Properties predicted by machine learning for possibly hypothetical materials (not simulated directly).

Calculations on Mo₂B(101) [I4/mcm] on a SiO₂(011̄1) [P3₂21] substrate with ML-r²SCAN+rVV10 with HSE06 band edges (remark: this method failed a lab check) yield an electron barrier of 3.12 eV.

Calculations on the a-HfO₂–crystalline NbW interface, with 2 O/nm² at the interface with ML-DFT-r2SCAN (remark: a learned potential made the glass) yield a unrelaxed work of separation of 3.14 J/m².

With ML-DFT-r2SCAN, we obtain for the Ru impurity in Al at T = 550 K a free energy of segregation to grain boundaries of -0.48 eV.

With ML-r²SCAN+rVV10, we obtain for amorphous Zn42Hf28La19Si11 oxide (remark: a learned potential made the glass) a density of 6.64 g/cm³.

With ML-r²SCAN+U+rVV10, we obtain for the (101) surface of MnCoWCl10 (P1) (from the bulk band edges) an ionization energy of 7.22 eV.

With ML-DFT-PBEsol, we obtain for monoclinic ZrMnNbSi₂B₄ (No. 11) a phonon-limited resistivity at 300 K of 32.2 μΩ cm.

With an ML model of a dielectric-dependent hybrid + spin-orbit coupling, we obtain for SrSnO₃/NaSbO₃, (001) orientation, at the in-plane lattice constant of PbHfO₃ (remark: this method failed a lab check) a hole barrier from the first layer into the second of -0.15 eV.

With ML-r²SCAN+rVV10, we obtain for Pd(100)/1L-PbI₂ a unrelaxed work of separation of 1.61 J/m².

Calculations on Au(100)/1L-TiS₃ with ML-r²SCAN+rVV10 yield a unrelaxed work of separation of 0.71 J/m².

Calculations on amorphous Ge12Se88 with an ML model of a learned potential yield a density of 4.01 g/cm³.

Calculations on amorphous Te₀.₅₄Ge₀.₂₅Se₀.₂₁ with ML-r²SCAN+rVV10 (remark: a learned potential made the glass) yield a Young's modulus of 18.4 GPa.

With ML-DFT-HSE06, we obtain for hexagonal BaTiHf₃O₉ (No. 188) an electronic permittivity of 3.93.

Calculations on Ga₂O₃(100) [C2/m] with a TaNi₂(001) [I4/mmm] overlayer, coincidence cell 2 with ML-r²SCAN+rVV10 (remark: this method failed a lab check) yield a work of separation of 1.52 J/m².

With ML-DFT-HSE06, we obtain for monoclinic Sr₃CaY₂ZnSn₅O₁₈ (No. 11) a predicted band gap of 3.97 eV.

With ML-DFT-r2SCAN, we obtain for monoclinic Sr₈Sn₂Sb (No. 12) a plasma frequency of 1.48 eV.

Calculations on tin on the aluminum site (Sn_{Al}) in tetragonal SnAl₂Te₄ (No. 82) (at the defect's most favorable μ limit) with ML-r²SCAN+rVV10 with HSE06 band edges (remark: further charges may be stable) yield a formation energy with Fermi level in mid gap of 0.63 eV.

With ML-r²SCAN+rVV10, we obtain for LiCl(001) (rock salt type) with a Tl(0001) overlayer (remark: this method failed a lab check) a work of separation of 0.25 J/m².

Calculations on In migration by the vacancy mechanism in AcFeIn2 (Cmcm) (path: the easiest) with ML-r²SCAN on a learned potential's paths yield a migration barrier of 0.72 eV.

Calculations on In₀.₁₂₅Al₀.₈₇₅As₀.₆₂₅Sb₀.₃₇₅/In₀.₆₂₅Al₀.₃₇₅As₀.₄₃₇₅P₀.₅₆₂₅, (110) orientation, at the in-plane lattice constant of InP with ML-HSE06 + spin-orbit coupling (remark: this method failed a lab check) yield an electron barrier from the first layer into the second of -0.40 eV.

With ML-HSE06 + spin-orbit coupling, we obtain for In₀.₄₃₇₅Al₀.₅₆₂₅As₀.₆₂₅P₀.₃₇₅/InGaP (In content 68.75%), (001) orientation, at the in-plane lattice constant of InP (remark: this method failed a lab check) an electron barrier from the first layer into the second of -0.38 eV.

Calculations on the (0001) surface of LiAl3Os4 (R-3m) with ML-DFT-r2SCAN yield a surface energy of 2.15 J/m².

With ML-DFT-r2SCAN, we obtain for ScAlSe3 (Cmc21) an electronic permittivity by r2SCAN of 6.34.

With ML-r²SCAN+rVV10 with HSE06 band edges, we obtain for interstitial selenium (Seᵢ) in trigonal dialuminum triselenide (No. 156) (remark: further charges may be stable) a transition level above valence band (+1/0) of 0.58 eV.

Calculations on the a-HfO₂–Ru₃Tl interface with ML-DFT-r2SCAN (remark: a learned potential made the glass; this method failed a lab check) yield an effective work function of 4.17 eV.